compound, symmetry, theory, bulk modulus [GPa]
Ta5Sn4B15Ir12, "I4/mmm, #139", ML-r2SCAN, 187
Mg12P3N5, "Cmmm, #65", ML-r²SCAN+rVV10, 95